Throughout this document, values are a machine-learned model's estimates of what the named functional would produce, not calculations or measurements. Some random noise has been added.

At the surrogate r²SCAN level, the interface segregation energy (lowest-energy interface site minus semiconductor bulk site) for Mn at an interstitial site sitting between the AgZn film and the Si(111) surface (remark: an idealized interface) is about -1.6 eV.
If surrogate HSE is used for the titanium–phosphorus complex (Ti_i–P_Ge) in germanium (Ge), the resulting binding energy for neutral defects (positive = bound) is about 0.66 eV.
The surrogate HSE functional places the binding energy of the added interstitial for the defect in diamond-cubic Ge (Fd-3m, #227) made by adding the Li_i defect to a single Mg2V defect (remark: all defects neutral) at about 1.26 eV.
Within surrogate r²SCAN, the dopant segregation energy (positive if the dopant prefers the semiconductor interior to every interface site) for an extra Ti atom between lattice sites at the boundary between Si(110) and a film of PtSn (remark: an idealized interface) comes to -1.8 eV.
Here the interfacial segregation energy for a single B interstitial at the interface of Lu (hcp) on Si(111) (remark: an idealized interface) is given by surrogate r²SCAN as about -3.89 eV.
In surrogate r²SCAN, the segregation energy associated with the Bi-on-Si substitution at an interface site in the a-Y$_2$O$_3$/Si(001) stack (remark: an idealized interface; a learned potential made the glass) is -0.25 eV.
If surrogate r2SCAN+rVV10 is used for the W(110)/rock salt-type HfN(110) junction incorporating P at 3/4 monolayer coverage (remark: this method has passed no lab check, and failed one on pairs that react), the resulting film-substrate work of separation (including relaxation, with the impurity remaining on the surface where it is more stable) is about 3.2 J m-2.
The pair binding energy (> 0 is attractive) for neutral defects obtained with surrogate HSE for the Mnᵢ-Clᵢ associate in CuAu-I ordered In₀.₅Ga₀.₅As (P4̄m2, chemically ordered alloy) is 1.2 eV.
The surrogate r2SCAN+rVV10 result for the relaxed work of separation (cost per unit area of detaching the film, with the impurity on the more favourable face) of Au(001) bonded to rhombohedral MoB2-type MoB$_2$(10$\bar{1}$4) with S at an areal density of 8.6 nm^-2 in between (remark: this method has passed no lab check, and failed one on pairs that react) is 0.5 J m-2.
For a film of Os(0001) on fluorite-type CaF$_2$(111) with Cr at 1/2 monolayer coverage at the interface (remark: not checked against measurements), the surrogate r²SCAN relaxed work of separation (cost per unit area of detaching the film, with the impurity on the more favourable face) is about 0.9 J m-2.
Modelling Se on Ge's site next to interstitial S in zinc-blende SiGe (F-43m, an ordered alloy) with surrogate HSE, one finds that the binding energy (positive if they attract) (between neutral defects) is 1.4 eV.
Note on Pt(001) on rutile-type RuO$_2$(110) with B at a dose of 5.1e14 cm^-2 where the two meet (remark: this method has passed no lab check, and failed one on pairs that react): relaxed work of separation (impurity left on the energetically preferred surface) with surrogate r2SCAN+rVV10 is 2.30 J m-2.
In this work, the binding energy Eb for neutral pair from neutral constituents (positive = bound) for the niobium–molybdenum complex (Nb_Ga–Mo_Ga) in gallium arsenide (GaAs) at the surrogate HSE level is 0.49 eV.
When a vacancy whose nearest neighbours include two Ge in diamond cubic silicon with B at an interstitial site attached (remark: all defects neutral) is treated with surrogate HSE, the stepwise interstitial binding energy is 7.3 eV.
Based on surrogate r2SCAN+rVV10, the relaxed work of separation (impurity left on the energetically preferred surface) for In(101) on Mo-terminated CuAl2-type Mo$_2$B(001) with a sheet density of 1.4e15 B atoms per cm² between them (remark: this method has passed no lab check, and failed one on pairs that react) is estimated at 1.69 J m-2.
For Si-I containing an extra Cr atom between lattice sites attached to a complex of one vacancy and three P on adjoining lattice sites, we find the surrogate HSE neutral-interstitial binding energy to be 2.9 eV.
The short answer is that the surrogate HSE binding energy Eb (neutral pair from neutral constituents, isolated defects minus complex) for fluorine incorporated on the oxygen sublattice paired with a tungsten interstitial defect in α-SnO is about -1.0 eV.
If you need the segregation energy per atom (most stable interface position minus a position inside the semiconductor) for the Mg_Si substitutional defect at the interface of NiGe on SiGe(001) (remark: an idealized interface), surrogate r²SCAN gives -1.8 eV.
